{"compound": "AgMnCs3IBr3", "space_group": "P-1, no. 2", "method": "ML-DFT-HSE06", "electronic permittivity": 3.16}